Cd(0001)–rock salt-type KCl(001) interface by ML-r2SCAN+rVV10 with HSE06 band edges -> φBn 2.77 eV
Pd(001)–HfO2(210) (polar orthorhombic hafnia type) interface by ML-r2SCAN+rVV10 with HSE06 band edges -> φBn 3.30 eV
CoAl(110)–orthorhombic perovskite-type CaTiO3(001) interface by ML-r2SCAN+rVV10 with HSE06 band edges -> φBn 0.15 eV
Li(110)–ZrO2(001) (tetragonal zirconia type) interface by ML-r2SCAN+rVV10 with HSE06 band edges -> φBn 0.66 eV
Cr(110)–SiC(110) (zinc blende type) interface by ML-r2SCAN+rVV10 with HSE06 band edges -> φBn 0.51 eV
Cu(001)–zircon-type ScPO4(100) interface by ML-r2SCAN+rVV10 with HSE06 band edges -> φBn 1.96 eV
NiAl(110)–β-NaFeO2-type LiGaO2(100) interface by ML-r2SCAN+rVV10 with HSE06 band edges -> φBn 1.42 eV
Au(111)–paratellurite-type TeO2(101) interface by ML-r2SCAN+rVV10 with HSE06 band edges -> φBn 1.88 eV
Cd(0001)–Hf-ended orthorhombic perovskite-type SrHfO3(010) interface by ML-r2SCAN+rVV10 with HSE06 band edges -> φBn 2.32 eV
RuAl(110)–Ga2O3(01−12) (corundum type) interface by ML-r2SCAN+rVV10 with HSE06 band edges -> φBn 1.10 eV
TiAl(101)–cubic perovskite-type KTaO3(110) interface by ML-r2SCAN+rVV10 with HSE06 band edges -> φBn -0.46 eV
CuPd(110)–rock salt-type BaO(001) interface by ML-r2SCAN+rVV10 with HSE06 band edges -> φBn 1.80 eV
Pt3Sn(111)–TiO2(101) (rutile type) interface by ML-r2SCAN+rVV10 with HSE06 band edges -> φBn 0.62 eV
Sn(100)–olivine-type BeAl2O4(101) interface by ML-r2SCAN+rVV10 with HSE06 band edges -> φBn 4.57 eV
Zn(0001)–calcite-type MgCO3(10−14) interface by ML-r2SCAN+rVV10 with HSE06 band edges -> φBn 2.54 eV
Pb(111)–valentinite-type Sb2O3(100) interface by ML-r2SCAN+rVV10 with HSE06 band edges -> φBn 1.09 eV